Estimated by a model fitted to DFT

ML-predicted r²SCAN gives S_i migration in wurtzite beryllium oxide in P63mc, no. 186 (charge state +2) a migration barrier of 1.78 eV. surrogate r²SCAN predicts that migration of the Br_O–Va_O pair in polar orthorhombic hafnium oxide in Pca21, no. 29 (charge state +1) has a migration barrier of 2.82 eV. surrogate r²SCAN predicts that Sb_i migration in diamond-cubic germanium in Fd-3m, no. 227 (charge state -1) has a migration barrier of 0.89 eV. ML-estimated r²SCAN gives migration of the La_Si–Va_Si pair in diamond-cubic silicon in Fd-3m, no. 227 (charge state -2) a migration barrier of 2.48 eV. surrogate HSE gives Mn_i migration in orthorhombic disilicon dinitride oxide in Cmc21, no. 36 (charge state +3) a migration barrier of 0.6 eV. ML-HSE gives Al_i migration in zircon-type ZrSiO4 in I41/amd, no. 141 (charge state +1) a migration barrier of 1.31 eV. ML-predicted HSE predicts that Mn migration by the interstitial mechanism in LaAlO3 in R-3c (rhombohedral, charge 0) has a migration barrier of 1.23 eV. estimated r²SCAN predicts that Ta migration by the interstitial mechanism in GaAs in F-43m (zinc-blende, charge +1) has a migration barrier of 1.63 eV. ML-predicted r²SCAN predicts that S_i migration in zinc-blende gallium phosphide in F-43m, no. 216 (charge state 0) has a migration barrier of 0.98 eV. ML-predicted r²SCAN predicts that Se migration by the vacancy mechanism in CaF2 in Fm-3m (fluorite-type, on F's site, paired with a vacancy of F, charge +2) has a migration barrier of 2.23 eV. surrogate r²SCAN predicts that Au migration by the interstitial mechanism in ZrO2 in P42/nmc (tetragonal, charge +3) has a migration barrier of 2.26 eV. surrogate r²SCAN gives Ta_i migration in zircon-type hafnium silicate in I41/amd, no. 141 (charge state +4) a migration barrier of 0.99 eV. ML-r²SCAN predicts that S migration by the vacancy mechanism in Sc2O3 in Ia-3 (bixbyite, on O's site, paired with a vacancy of O, charge +2) has a migration barrier of 1.98 eV. ML-r²SCAN gives migration of the Hf_C–Va_C pair in 4H-silicon carbide in P63mc, no. 186 (charge state +1) a migration barrier of 4.95 eV. estimated r²SCAN predicts that B_i migration in ordered crystalline IGZO in P2/m, no. 10 (charge state +1) has a migration barrier of 1.27 eV. ML-predicted r²SCAN predicts that migration of the Si_Ta–Va_Ta pair in rock-salt tantalum carbide in Fm-3m, no. 225 has a migration barrier of 4.65 eV. estimated r²SCAN predicts that Cr_i migration in rutile germanium dioxide in P42/mnm, no. 136 (charge state +2) has a migration barrier of 0.88 eV. ML-predicted r²SCAN predicts that migration of the Y_Si–Va_Si pair in C54 titanium disilicide in Fddd, no. 70 has a migration barrier of 1.86 eV. ML-r²SCAN predicts that migration of the Ca_N–Va_N pair in rock-salt zirconium nitride in Fm-3m, no. 225 has a migration barrier of 3.57 eV. ML-HSE gives Se_i migration in corundum alumina in R-3c, no. 167 (charge state +2) a migration barrier of 2.45 eV. ML-HSE predicts that Hf_i migration in bulk 2H-tungsten diselenide in P63/mmc, no. 194 (charge state +1) has a migration barrier of 1.91 eV. ML-estimated r²SCAN predicts that Ca migration by the interstitial mechanism in YF3 in Pnma (orthorhombic, charge +2) has a migration barrier of 1.6 eV. ML-predicted r²SCAN predicts that migration of the Se_O–Va_O pair in rhombohedral lithium tantalate in R3c, no. 161 (charge state +2) has a migration barrier of 2.3 eV. surrogate r²SCAN predicts that migration of the Al_N–Va_N pair in rock-salt titanium nitride in Fm-3m, no. 225 has a migration barrier of 3.79 eV. ML-predicted r²SCAN gives Co_i migration in rock-salt magnesium oxide in Fm-3m, no. 225 (charge state -1) a migration barrier of 0.57 eV. estimated r²SCAN predicts that migration of the Ru_N–Va_N pair in WC-type tantalum nitride in P-6m2, no. 187 has a migration barrier of 4.98 eV. ML-predicted HSE gives W_i migration in zinc-blende gallium antimonide in F-43m, no. 216 (charge state +2) a migration barrier of 1.19 eV. ML-estimated r²SCAN predicts that migration of the Ni_Ti–Va_Ti pair in anatase titanium dioxide in I41/amd, no. 141 (charge state +2) has a migration barrier of 2.53 eV. estimated r²SCAN gives migration of the Li_Si–Va_Si pair in orthorhombic nickel monosilicide in Pnma, no. 62 a migration barrier of 1.56 eV. ML-estimated r²SCAN predicts that migration of the Lu_Ta–Va_Ta pair in bcc tantalum in Im-3m, no. 229 has a migration barrier of 1.01 eV. ML-predicted r²SCAN gives migration of the Si_C–Va_C pair in diamond-cubic carbon in Fd-3m, no. 227 (charge state 0) a migration barrier of 8.33 eV. ML-predicted r²SCAN gives B_i migration in ordered ferroelectric Hf0.5Zr0.5O2 in Pc, no. 7 (charge state +1) a migration barrier of 1.26 eV.